Estimates, from a fitted model

Hint: rhombohedral Cd3Te4 (R-3m) has an ML-estimated highest Raman-active frequency of 164 cm⁻¹.